Estimates, from a fitted model

Columns: ML-estimated melting point [K]; ML-estimated atomic volume [Å³]
OCe$_2$, 1900, 22.7
HfNiGa$_6$, 1000, 16.35
ZnAlGaTe$_4$, 1200, 29.9
NRh, 1700, 10.16
Co$_7$Pb$_2$ (P-3m1, No. 164), 1200, 13.48
SrSc2O4, 2400, 12.64
Re$_3$Sb$_4$, 1600, 20.7
Ti$_2$In$_2$O$_7$, 1800, 11.31
CoSb$_3$SiF$_{21}$, 560, 13.95
ZrCu$_2$, 1300, 15.29